Task: estimate the ML-r2SCAN meta-GGA result for SrLa2SnN (space group P4/mmm).
Answer: room-temperature resistivity 48 uOhm cm